Surrogate-model predictions

We ran estimated HSE06 hybrid DFT on the cadmium–yttrium complex (Cd_Ga–Y_Ga) in wurtzite gallium(III) nitride (space group P6_3mc) and found that its complex binding energy (neutral defects, > 0 is attractive) is 0.04 eV.
When the iron–nickel complex (Fe_i–Ni_i) in sinoite (disilicon dinitride oxide) is calculated with ML-predicted HSE06 hybrid DFT, the complex binding energy (Fe_i^{+} + Ni_i^{0} → (Fe_i-Ni_i)^{+}, > 0 is attractive) is 0.52 eV.
When In on Hf's site next to Y on Hf's site in monoclinic HfO2 (space group P21/c) is calculated with ML-HSE06 hybrid DFT, the complex binding energy (In_Hf^{+} + Y_Hf^{0} → (In_Hf-Y_Hf)^{+}, > 0 is attractive) is 0.99 eV.
We ran estimated r2SCAN meta-GGA on Ta migration by the interstitial mechanism in TiO2 (space group I41/amd) (anatase, charge +5) and found that its migration barrier is 2.34 eV.
When Fe on Ti's site next to Sc on Sr's site in tetragonal SrTiO3 (space group I4/mcm) is calculated with surrogate HSE06 hybrid DFT (remark: shallow levels aren't counted), the (+/0) thermodynamic transition level above the valence band edge is 0.88 eV.
We ran ML-estimated HSE06 hybrid DFT on the platinum–silicon complex (Pt_Si–Si_i) in diamond cubic elemental silicon (space group Fd-3m) and found that its complex binding energy (Pt_Si^{0} + Si_i^{2+} → (Pt_Si-Si_i)^{2+}, > 0 is attractive) is 1.85 eV.
We ran ML-predicted HSE06 hybrid DFT on W on In's site next to interstitial Na in bixbyite In2O3 (space group Ia-3) and found that its complex binding energy (W_In^{3+} + Na_i^{+} + 2 e⁻ → (W_In-Na_i)^{2+}, > 0 is attractive) is -0.61 eV.
When the boron–hafnium complex (B_Cd–Hf_Cd) in sphalerite-type cadmium(II) telluride is calculated with estimated HSE06 hybrid DFT, the complex binding energy (B_Cd^{+} + Hf_Cd^{0} → (B_Cd-Hf_Cd)^{+}, > 0 is attractive) is 0.18 eV.